Within ML-r2SCAN+rVV10 with HSE06 band edges, a NdMg$_{2}$(100) contact on SiO$_{2}$(101) (P4$_{3}$2$_{1}$2) (remark: this method failed a lab check; 4f levels left out) is found to have an electron barrier of 2.01 eV.
Within ML-r2SCAN+rVV10 with HSE06 band edges, an YPt$_{3}$(110) contact on Lu$_{2}$O$_{3}$(100) (remark: this method failed a lab check) is found to have an electron barrier of 2.05 eV.
Pnma TiSi(110) on R-3m RbNdO2(0001) was studied in ML-r2SCAN+rVV10 with HSE06 band edges (remark: this method failed a lab check; 4f levels left out), where its electron barrier equals 4.15 eV.
Within ML-r2SCAN+rVV10 with HSE06 band edges, a ZrGe$_{2}$(010) contact on InTaO$_{4}$(110) (remark: this method failed a lab check) is found to have an electron barrier of 1.26 eV.
P63/mmc NiSb(10-10) on P-4m2 Ga2AsP(100) [zincblende (110)] was studied in ML-r2SCAN+rVV10 with HSE06 band edges (remark: this method failed a lab check), where its electron barrier equals 1.17 eV.
an Ag(100) contact on ZnSnSb$_{2}$(110) was studied in ML-r2SCAN+rVV10 with HSE06 band edges (remark: this method failed a lab check), where its electron barrier equals 0.30 eV.
Within ML-r2SCAN+rVV10 with HSE06 band edges, I4/mmm TiAl3(112) on P-3m1 HfSe2(0001), fit 2 (remark: this method failed a lab check) is found to have an electron barrier of 0.17 eV.
Within ML-r2SCAN+rVV10 with HSE06 band edges, a ScB$_{12}$(110) contact on AgCuS(110) (remark: this method failed a lab check) is found to have an electron barrier of 0.59 eV.
Within ML-r2SCAN+rVV10 with HSE06 band edges, P63/mmc Nb4AlC3(0001) on R-3 CaSnO3(10-14) (remark: this method failed a lab check) is found to have an electron barrier of 0.46 eV.
Fm-3m Pt(100) on P6222 CrSi2(10-10) was studied in ML-r2SCAN+rVV10 with HSE06 band edges (remark: this method failed a lab check), where its electron barrier equals 1.21 eV.
a Ta$_{2}$C(01$\bar{1}$1) contact on SrIn$_{2}$O$_{4}$(100), fit 2 was studied in ML-r2SCAN+rVV10 with HSE06 band edges (remark: this method failed a lab check), where its electron barrier equals -0.05 eV.
Within ML-r2SCAN+rVV10 with HSE06 band edges, an Ir$_{4}$Si$_{5}$(001) contact on rhombohedral LaAlO$_{3}$(0001) (remark: this method failed a lab check) is found to have an electron barrier of 0.84 eV.
Within ML-r2SCAN+rVV10 with HSE06 band edges, Fm-3m Yb(110) on I4/mmm Ba2ZrS4(001) (remark: this method failed a lab check) is found to have an electron barrier of -0.91 eV.
Within ML-r2SCAN+rVV10 with HSE06 band edges, a Ni$_{3}$Sn$_{4}$(100) contact on LaAsTe(001) (remark: this method failed a lab check) is found to have an electron barrier of 0.07 eV.
Within ML-r2SCAN+rVV10 with HSE06 band edges, a TaRu(101) contact on Bi$_{2}$OS$_{2}$(001) (remark: this method failed a lab check) is found to have an electron barrier of -0.39 eV.
a TaB$_{2}$(0001) contact on SrCl$_{2}$(111) was studied in ML-r2SCAN+rVV10 with HSE06 band edges (remark: this method failed a lab check), where its electron barrier equals 2.36 eV.
Within ML-r2SCAN+rVV10 with HSE06 band edges, Fm-3m TaN(100) on P41212 MgAs4(100), fit 2 (remark: this method failed a lab check) is found to have an electron barrier of 0.93 eV.
Within ML-r2SCAN+rVV10 with HSE06 band edges, a ThGe(100) contact on MgTa$_{2}$O$_{6}$(100) (remark: this method failed a lab check) is found to have an electron barrier of 0.41 eV.
a Ho(0001) contact on Sb$_{2}$S$_{3}$(100) was studied in ML-r2SCAN+rVV10 with HSE06 band edges (remark: this method failed a lab check; 4f levels left out), where its electron barrier equals 0.57 eV.
I41/amd YSi2(001) on I4/mmm Ba2ZnN2(001) was studied in ML-r2SCAN+rVV10 with HSE06 band edges (remark: this method failed a lab check), where its electron barrier equals 0.68 eV.
Within ML-r2SCAN+rVV10 with HSE06 band edges, a fcc Co(111) contact on Cu$_{2}$HgSiTe$_{4}$(001) (remark: this method failed a lab check) is found to have an electron barrier of 0.28 eV.
a NbP(001) contact on hexagonal GaN(11$\bar{2}$0), fit 2 was studied in ML-r2SCAN+rVV10 with HSE06 band edges (remark: this method failed a lab check), where its electron barrier equals 1.05 eV.
Within ML-r2SCAN+rVV10 with HSE06 band edges, a TiN(100) contact on RbCaF$_{3}$(110), fit 2 (remark: this method failed a lab check) is found to have an electron barrier of 1.50 eV.
a ScAs(100) contact on Ga$_{2}$AsP(100) [zincblende (110)], fit 3 was studied in ML-r2SCAN+rVV10 with HSE06 band edges (remark: this method failed a lab check), where its electron barrier equals 1.12 eV.
Im-3m W(111) on P42/nmc Zn3P2(101) was studied in ML-r2SCAN+rVV10 with HSE06 band edges (remark: this method failed a lab check), where its electron barrier equals 0.65 eV.
a Ni$_{3}$B(010) contact on FeP$_{2}$(101) was studied in ML-r2SCAN+rVV10 with HSE06 band edges (remark: this method failed a lab check), where its electron barrier equals 0.74 eV.
Within ML-r2SCAN+rVV10 with HSE06 band edges, a MoSi$_{2}$(101) contact on La$_{2}$O$_{2}$Te(103) (remark: this method failed a lab check) is found to have an electron barrier of 1.47 eV.
Fm-3m Au(111) on C2/c Bi2Se3O10(11-1) was studied in ML-r2SCAN+rVV10 with HSE06 band edges (remark: this method failed a lab check), where its electron barrier equals 1.69 eV.
Within ML-r2SCAN+rVV10 with HSE06 band edges, Cmcm HfTe5(010) on Pmn21 Cu3AsS4(110) (remark: this method failed a lab check) is found to have an electron barrier of 0.36 eV.
Within ML-r2SCAN+rVV10 with HSE06 band edges, an Ag$_{2}$F(10$\bar{1}$0) contact on Sb$_{2}$S$_{3}$(100) (remark: this method failed a lab check) is found to have an electron barrier of 0.63 eV.
Within ML-r2SCAN+rVV10 with HSE06 band edges, I4/mmm TaNi2(110) on P21/c As2Se3(010) (remark: this method failed a lab check) is found to have an electron barrier of 1.28 eV.
Fd-3m SrPd2(111) on Pmc21 InGaN2(100) [wurtzite (11-20)] was studied in ML-r2SCAN+rVV10 with HSE06 band edges (remark: this method failed a lab check), where its electron barrier equals 0.29 eV.